Machine-learning estimates, not calculations

{"formula": "HfO2", "sg": "Pca21", "case": "beryllium substituting for hafnium paired with substitutional copper on the hafnium sublattice", "xc": "estimated HSE06", "remark": "shallow levels aren't counted", "energy of the +1/0 transition below the conduction band bottom [eV]": 5.36}